Output of a DFT surrogate for possibly hypothetical materials:

ML-DFT-HSE06 run on NaBeP (100) [P4/nmm, #129], from the bulk band edges finished: ionization energy = 4.33 eV
ML-r2SCAN+U run on CaMnIn4O8 [R3m, #160] finished: G-modulus = 40.9 GPa
ML-r2SCAN+rVV10 with HSE06 band edges run on film of TiAl(101) [P4/mmm] on Sr2Sn(100) [Pnma] (remark: this method failed a lab check) finished: Schottky barrier Φn = 0.18 eV
ML-DFT-r2SCAN run on Zr [P63/mmc, #194], Ge at infinite dilution finished: dissolution energy from the elemental solute = -1.07 eV
ML-DFT-r2SCAN run on Ce3HfNiHg6As [Pmmm] finished: estimated VBM–CBM gap = 0.00 eV
ML-DFT-r2SCAN run on Ag2ZnGa2 [Cmc21, #36] finished: bare plasma frequency ωpl = 6.12 eV
ML-DFT-r2SCAN run on a-SiO2/a-HfO2 heterostructure with a ternary oxide interlayer of 50 cation% Ag and 50 cation% Ra (remark: a learned potential made the glass; this method failed a lab check; the HfO2 is largely crystalline) finished: threshold voltage shift = -1.214 V
ML-DFT-r2SCAN run on Na2BaMn2Si4O14 [Ima2, #46] finished: formation energy from the elements = -2.67 eV atom⁻¹
ML-r2SCAN with hybrid band edges run on amorphous Sr0.6Ho0.4O0.87N0.22 on GaN (remark: a learned potential made the glass; this method failed a lab check; 4f levels left out) finished: ΔEc (insulator minus the semiconductor) = 0.68 eV
ML-r2SCAN+rVV10 with HSE06 band edges run on film of La(0001) [P63/mmc] on AlInAs2(100) [P-4m2] [zincblende (110)] (remark: this method failed a lab check) finished: Schottky barrier Φn = 0.46 eV
ML-DFT-r2SCAN run on ErAgSn (10-16) [P63mc, #186] finished: surface energy σ = 1.27 J m⁻²
ML-r2SCAN with HSE06's shift run on In22La38S40 glass (remark: a learned potential made the glass; this method failed a lab check) finished: estimated Tauc-plot optical bandgap = 2.10 eV
ML-r2SCAN+rVV10 with HSE06 band edges run on Mg2SiO4(100) [Pnma] on a SrMoO4(001) [I41/a] substrate finished: valence-band edge of the film above that of the substrate = 0.90 eV
ML-DFT-r2SCAN run on KCaNb2O6F (110) [Imma, #74] finished: surface energy σ = 0.80 J m⁻²
ML-DFT-r2SCAN run on Sc2FeSn5 [C2, #5] finished: formation energy from the elements = -0.24 eV atom⁻¹
ML-DFT-r2SCAN run on Au2PbAs [Cmc21, #36] finished: formation energy from the elements = -0.04 eV atom⁻¹
ML-r2SCAN+rVV10 run on ZnLaSiBr2N2H [Pnma, #62] finished: estimated VBM–CBM gap = 3.64 eV
ML-DFT-r2SCAN run on MgCu2Au6 [C2/m, #12] finished: bare plasma frequency ωpl = 7.16 eV
ML-DFT-r2SCAN run on MnIrAuAl [F-43m, #216] finished: estimated VBM–CBM gap = 0.00 eV
ML-DFT-r2SCAN run on TaRu3H [Pm-3m, #221] finished: bulk modulus B0 = 300 GPa
ML-DFT-HSE06 run on Li2SnTe3 (010) [Cmc21, #36], from the bulk band edges finished: ionization energy = 5.75 eV
ML-r2SCAN with HSE06's shift run on Al0.64Ti0.36O1.68 glass (remark: a learned potential made the glass; this method failed a lab check) finished: estimated Tauc-plot optical bandgap = 4.27 eV
ML-DD-RSH-CAM run on Al2ZrO5 [Cmcm], Al on O's site (remark: further charges may be stable) finished: trap level Et − Ev (0/+) = 5.80 eV
ML-DFT-r2SCAN run on RaZrSi2O7 [P1, #1] finished: G-modulus = 48.9 GPa
ML-DFT-HSE06 run on fergusonite TmNbO4 (11-1), from the bulk band edges (remark: 4f levels left out) finished: ionization energy = 6.66 eV
ML-DFT-r2SCAN run on VRh deposited on Si(110) finished: energy per unit interface area = -0.61 J m⁻²
ML-r2SCAN+rVV10 run on MgIn10Se16 [Pnna, #52] finished: formation energy from the elements = -0.73 eV atom⁻¹
ML-DFT-r2SCAN run on Ca10Sn3As3 [P-62m, #189] finished: estimated VBM–CBM gap = 0.00 eV
ML-HSE06 with spin–orbit coupling run on AlAs0.4375Sb0.5625/In0.5Al0.5P on AlP0.5Sb0.5(001) (remark: this method failed a lab check) finished: conduction-band edge of the second layer above that of the first layer = -0.19 eV
ML-DFT-HSE06 run on NaGd3Ti2Sb2O14 [P21/c, #14] finished: estimated VBM–CBM gap = 4.41 eV
ML-DFT-r2SCAN run on NiPd3 [P4/mmm, #123], neutral missing Pd atom (v_Pd), Pd-rich finished: ΔEf = 1.27 eV
ML-DFT-r2SCAN run on Be7C2N2 (102) [P-4m2, #115] finished: surface energy σ = 1.55 J m⁻²